Values estimated by a neural network for real and hypothetical materials (not calculations)

a R3̄m Sb (0001)/P2₁/c MoO₂ (010) junction, lattice match 2 was studied in ML-r2SCAN+rVV10 (remark: this method failed a lab check), where its ideal work of separation equals 0.35 J/m².

Fmmm Cs2P3(111) on Pm-3m BaZrO3(100) was studied in ML-r2SCAN+rVV10 (remark: this method failed a lab check), where its ideal work of separation equals 0.49 J/m².

P42/mnm CrO2(100) on I4/mmm Ba4As2O(001) was studied in ML-r2SCAN+rVV10 (remark: this method failed a lab check), where its ideal work of separation equals 1.52 J/m².

C2/m In2Si2O7(110) on I4/mmm Ca4Bi2O(001) was studied in ML-r2SCAN+rVV10 (remark: this method failed a lab check), where its ideal work of separation equals 1.15 J/m².

a Fm3̄m Rh (110)/Fm3̄m K₂S (110) junction was studied in ML-r2SCAN+rVV10 (remark: this method failed a lab check), where its ideal work of separation equals 1.50 J/m².

Within ML-r2SCAN+rVV10, a P4₂/mcm AgTaF₆ (001)/Fm3̄m Li₂Te (111) junction, lattice match 2 (remark: this method failed a lab check) is found to have an ideal work of separation of 0.91 J/m².

Fd-3m ZnGa2O4(111) on Im-3m W(110) was studied in ML-r2SCAN+rVV10 (remark: this method failed a lab check), where its ideal work of separation equals 2.86 J/m².

Within ML-r2SCAN+rVV10, a Pbcn W₂C (101)/R3̄m NiBr₂ (0001) junction (remark: this method failed a lab check) is found to have an ideal work of separation of 1.12 J/m².

Within ML-r2SCAN+rVV10, a P6₃/mmc BN (0001)/Fm3̄m PbF₂ (111) junction, lattice match 2 (remark: this method failed a lab check) is found to have an ideal work of separation of 0.33 J/m².

Within ML-r2SCAN+rVV10, a P2₁/m TaSe₃ (001)/I4̄2m Cu₂CdGeSe₄ (103) junction (remark: this method failed a lab check) is found to have an ideal work of separation of 0.36 J/m².

a P6₃/mmc Ti₂GaN (0001)/R3̄m BaSiF₆ (101̄0) junction was studied in ML-r2SCAN+rVV10 (remark: this method failed a lab check), where its ideal work of separation equals 0.59 J/m².

P-43m Cu3TaS4(110) on Pnma CaZrO3(010), fit 2 was studied in ML-r2SCAN+rVV10 (remark: this method failed a lab check), where its ideal work of separation equals 1.00 J/m².

Within ML-r2SCAN+rVV10, a Fm3̄m CdF₂ (111)/P4̄3m Cu₃NbSe₄ (110) junction (remark: this method failed a lab check) is found to have an ideal work of separation of 0.58 J/m².

a F4̄3m ZnS (110)/Fm3̄m SrSe (100) junction was studied in ML-r2SCAN+rVV10 (remark: this method failed a lab check), where its ideal work of separation equals 0.37 J/m².

Within ML-r2SCAN+rVV10, an Ibam SiSe₂ (110)/P4₂/mnm TaO₂ (100) junction (remark: this method failed a lab check) is found to have an ideal work of separation of 0.19 J/m².

Within ML-r2SCAN+rVV10, a P3̄m1 MgCl₂ (0001)/Pnna BiTaO₄ (010) junction (remark: this method failed a lab check) is found to have an ideal work of separation of 0.15 J/m².